nickel palladium fluoride (NiPd2F8) [C2] was studied in ML-r²SCAN+U+rVV10, where its predicted bandgap energy equals 0.75 eV.
Sm incorporated on the As sublattice in Pm31AsN30 [R-3] was studied in ML-r²SCAN with HSE06 band edges (remark: further charges may be stable; 4f levels left out), where its (0/+1) donor level above the valence band equals 0.47 eV.
Within ML-r²SCAN+U, lithium manganese chromium oxide (Li2Mn3CrO8) [C2/m] is found to have a shear modulus G of 65 GPa.
Within ML-r²SCAN+rVV10, Cu in dilute solid solution in Bi [C2/m] is found to have a solution enthalpy referenced to the pure solute element of 1.14 eV.